Estimates for ideal, clean interfaces

Crystal; Functional; Remark; Work of separation [J/m²]
SrTl (110)/CaCrO4 (101); surrogate r2SCAN+rVV10; this method failed a lab check: work of separation; 1.69
AlB2 (0001)/CaPtO3 (110); surrogate r2SCAN+rVV10; this method failed a lab check: work of separation; 5.34
Fe3Al2Si4 (010)/CdZnTe2 (112) [zincblende (110)]; surrogate r2SCAN+rVV10; this method failed a lab check: work of separation; 1.33
Nb2C (01−12) with a Sr (111) overlayer; surrogate r2SCAN+rVV10; this method has passed no lab check, and failed one on pairs that react; 1.79
NiBr2 (0001)/NdN (100); surrogate r2SCAN+rVV10; -; 0.56
AgLaOS (001)/CsPbF3 (110); surrogate r2SCAN+rVV10; -; 0.55
HoRh (100)/Mo3Ga (100); surrogate r2SCAN+rVV10; -; 4.9
NbB (111)/NbAs (103); surrogate r2SCAN+rVV10; -; 3.13
Li3NbO4 (100)/SrNiF6 (11-20); surrogate r2SCAN+rVV10; -; 0.68
ThTe (111)/Fe3Si (100); surrogate r2SCAN+rVV10; -; 2.76
NdZn (100)/V6C5 (0001); surrogate r2SCAN+rVV10; -; 3.81
ScAs (100)/NaI (110); surrogate r2SCAN+rVV10; this method failed a lab check: work of separation; 0.35
I4/mmm MoSi2(101) on P4/nmm LaSF(001); surrogate r2SCAN+rVV10; this method failed a lab check: work of separation; 0.94
RuO2 (100)/Si (110); surrogate r2SCAN+rVV10; this method failed a lab check: work of separation; 3.81
Nb3Sn (100)/AlB2-type YSi2 (10-11); surrogate r2SCAN+rVV10; -; 3.07
Ge (100)/Sr2Ta2O7 (010); surrogate r2SCAN+rVV10; -; 0.5